Within ML-r2SCAN+rVV10 with HSE06 band edges, scheelite-structured CaMoO₄(001) covered by Co(0001) is found to have an electron barrier of 0.72 eV.

Within ML-r2SCAN meta-GGA, ordered TiGe₁.₅Si₀.₅ (Pmma) is found to have a phonon-limited resistivity at 300 K of 23.4 μΩ cm.